Estimated by a model fitted to DFT

1. rhombohedral LaAlO3, Zr_Al–O_La pair: ML-HSE (remark: shallow levels aren't counted) E_c − ε(-/2-) 1.98 eV
2. 4H-SiC (P63mc), P on C's site next to Re on Si's site: ML-estimated HSE (remark: shallow levels aren't counted) ε(2+/+) − E_v 1.32 eV
3. alpha-quartz GeO2 (P3121, trigonal), vanadium interstitial defect next to Zn replacing Ge: surrogate HSE (remark: shallow levels aren't counted) ε(2+/+) − E_v 0.44 eV
4. zircon-type ZrSiO4, Na_i–v_Si pair: ML-predicted HSE (remark: shallow levels aren't counted) ε(+/0) − E_v 1.58 eV
5. HfZrO4 (Pc, monoclinic), Li_Hf–La_Hf pair, modeled as an ordered alloy: ML-HSE (remark: shallow levels aren't counted) ε(-/2-) − E_v 1.44 eV
6. monoclinic ZrO2 (P21/c, monoclinic), Na_Zr–F_O pair: estimated HSE binding energy E_b (energy released on pairing) for neutral pair from neutral constituents 5.76 eV
7. rhombohedral LiTaO3, interstitial Br diffusion, 1+ charge state: ML-predicted r²SCAN migration barrier 1.05 eV
8. cubic In2O3, Cu_In–Be_In pair: ML-estimated HSE (remark: shallow levels aren't counted) acceptor ionization energy (0/-) 1.4 eV
9. GaAs, interstitial Sc diffusion, 3+ charge state: surrogate HSE migration barrier 1.46 eV
10. beta-Si3N4 (P63/m), P on Si's site next to Sn on Si's site: surrogate HSE (remark: shallow levels aren't counted) ε(3-/5-) − E_v 5.63 eV
11. Si, interstitial C diffusion, 2- charge state: estimated r²SCAN migration barrier 0.68 eV
12. rutile SnO2 (P42/mnm, tetragonal), Si_Sn–Be_Sn pair: surrogate HSE binding energy E_b (energy released on pairing) for Be_Sn^{0} + Si_Sn^{0} ⇌ (Be_Sn-Si_Sn)^{0} 0.86 eV